CuMgCa4 (F-43m, #216) was studied in ML-r2SCAN, where its plasma frequency ωp equals 2.56 eV.
Within ML-r2SCAN, Ba4Ca8La4SiPd3 (R-3m) is found to have a ΔEf of -0.27 eV/atom.
BiCoZrO5 (R3c, #161) was studied in ML-r2SCAN, where its optical dielectric constant calculated with r2SCAN equals 7.02.
As on Nb's site in Na3Li2SrNbNiAs4 (P1) was studied in ML-r2SCAN+rVV10 with HSE06 band edges (remark: further charges may be stable), where its transition level ε(+/0) measured from the VBM equals 0.30 eV.